Estimates for ideal, clean interfaces

formula; functional; remark; work of separation [J/m²]
ZrSi (111) (FeB structure) with an Y (0001) overlayer; estimated r²SCAN+rVV10; this method has passed no lab check, and failed one on pairs that react; 2.6
TbAsO4 (100)/KHgF3 (110) stack; estimated r²SCAN+rVV10; -; 1.2
Cu15Si4 (110)/HfTe5 (021) stack; estimated r²SCAN+rVV10; -; 1.3
Pnma SrZrO3(001) on F-43m VFeSb(110); estimated r²SCAN+rVV10; -; 2.2
NiGe (001)/YZn (100) stack; estimated r²SCAN+rVV10; -; 3
I41/amd TiO2(112) on P-3m1 CaI2(0001); estimated r²SCAN+rVV10; -; 0.2
ScSe (100)/ZrTe3 (001) stack; estimated r²SCAN+rVV10; -; 1.1
Ta2C (0001)/hexagonal Co (0001) stack; estimated r²SCAN+rVV10; -; 5.3